Estimates for ideal, clean interfaces

When antifluorite Na2O(110) covered by cubic TaN(100) is calculated with estimated r2SCAN+rVV10 (remark: this method failed a lab check: work of separation), the work of separation is 1.52 J/m².
When Fm-3m CoSi2(110) on Fm-3m LiI(110) is calculated with estimated r2SCAN+rVV10 (remark: this method failed a lab check: work of separation), the work of separation is 0.51 J/m².
We ran estimated r2SCAN+rVV10 on TiO2(101) [P4_2/mnm] covered by rhombohedral CsICl2(01-12) and found that its work of separation is 0.35 J/m².
When CsCl-type YbPd(111) covered by α-Al(111) is calculated with estimated r2SCAN+rVV10, the work of separation is 3.06 J/m².
We ran estimated r2SCAN+rVV10 on tetragonal NbP(001) covered by tetragonal Mo5Ge3(110) and found that its work of separation is 4.42 J/m².
We ran estimated r2SCAN+rVV10 on cubic MgPd(110) covered by hexagonal NiAs(10-10) and found that its work of separation is 1.99 J/m².
We ran estimated r2SCAN+rVV10 on PbFCl-type BaHBr(001) covered by hexagonal Ru7B3(10-10) (remark: this method failed a lab check: work of separation) and found that its work of separation is 0.94 J/m².
We ran estimated r2SCAN+rVV10 on tetragonal Cu2HgGeS4(001) covered by B2 ErMg(100) (remark: this method failed a lab check: work of separation) and found that its work of separation is 4.22 J/m².
We ran estimated r2SCAN+rVV10 on monoclinic Cu2SiS3(010) covered by cubic YB6(110) (remark: this method failed a lab check: work of separation) and found that its work of separation is 1.46 J/m².
When Pm-3m LuPd(110) on Pnnm FeP2(001) is calculated with estimated r2SCAN+rVV10 (remark: this method failed a lab check: work of separation), the work of separation is 3.32 J/m².
We ran estimated r2SCAN+rVV10 on rhombohedral RbLuSe2(10-14) covered by trigonal Ag2F(01-11) (remark: this method failed a lab check: work of separation) and found that its work of separation is 0.94 J/m².
When cubic TmAu(110) covered by tetragonal Ta2Si(101) is calculated with estimated r2SCAN+rVV10, the work of separation is 2.97 J/m².